Estimates, from a fitted model

# ML-estimated elastic stiffness constant C11 [gigapascals]; ML-estimated shear modulus [gigapascals]; ML-estimated hardness [GPa]
Dy2GeIr3 (space group R-3m) is 286 72 8
WIrTa is 510 130 12
Mo5As2O is 322 80 9
PbMg0.59Nb0.41O3 is 174 59 5.7
CrGe2 is 211 90 4.9
F14Ni5Pd2 is 143 38 3.4
AgSn is 89 20 1.1
Zr0.98Ti0.02O2 is 359 90 11